MnCoPt3 (space group Cmcm) was studied in ML-r2SCAN, where its plasmonic FOM (−Re ε/Im ε) at 633 nm equals 0.15.